# Machine-learning estimates for materials that may not exist (not simulated directly)

LaSF (space group P-6m2) was studied in ML-DFT-r2SCAN, where its conduction-band effective mass equals 0.5 m_e.

amorphous C$_{0.66}$Al$_{0.34}$ (2.324 g/cc) was studied in ML-r2SCAN+rVV10 (remark: a learned potential made the glass), where its formation energy relative to the pure elements equals 0.4 eV atom⁻¹.

a-SiO$_2$/a-HfO$_2$ (oxide layer: 75% Mo + 25% Sm) was studied in ML-DFT-r2SCAN (remark: a learned potential made the glass; this method failed a lab check; the HfO2 is largely crystalline), where its threshold voltage shift equals -0.30 V.

Within ML-r2SCAN+rVV10 with HSE06 band edges, P42/mnm GeO2(100) on Fm-3m Rb2O(110) is found to have a VBO (GeO$_2$ − Rb$_2$O) of -3.3 eV.